# ML estimates

SrCu$_{6}$O$_{4}$ (Pban, orthorhombic) by ML-r2SCAN -> electron effective mass m* 1.57 m_e
Ca2NiTeO6 (P21) by ML-r2SCAN+U -> electron effective mass m* 0.56 m_e
CH$_{7}$N$_{5}$O$_{3}$ (P$\bar{1}$, triclinic) by ML-r2SCAN+rVV10 -> electron effective mass m* 9.5 m_e
Sr4HfMgSn2HgP8 (I-42m) by ML-r2SCAN+rVV10 -> electron effective mass m* 0.52 m_e